Approximate values from a learned model (not simulated directly):

crystal; symmetry; functional; result
Sr4Bi5O15; C2/m; ML-r2SCAN, from the Fermi surface; mean plasma frequency 2.52 eV
La5Mg3; P4/mmm; ML-r²SCAN; plasma frequency 2.76 eV
YbRhSn; P6̄2m, #189; ML-r²SCAN; plasma frequency 2.63 eV
InNi18Sb2Pd3; Fdd2; ML-r²SCAN; plasma frequency 3.22 eV
Zr₃Te₂; I4/mmm, #139; ML-r²SCAN; plasma frequency 2.94 eV
Mn₂Ga₁₃Cu₄Rh₁₀; C2/m, #12; ML-r²SCAN; plasma frequency 3.42 eV
N₂Zn₃Al; Fmmm, #69; ML-r²SCAN; plasma frequency 3.77 eV
Sc₃NiGe₂; Pnma, #62; ML-r²SCAN; plasma frequency 1.64 eV
MgCoZn; Imma, #74; ML-r²SCAN; plasma frequency 4.01 eV
Hf2VNbGe2; Immm; ML-r²SCAN; plasma frequency 3.67 eV
Tb₃Mg₄Rh; Immm, #71; ML-r²SCAN; plasma frequency 3.16 eV
La₃Fe₂CoAg₂Sb₄; Imm2, #44; ML-r²SCAN; plasma frequency 1.19 eV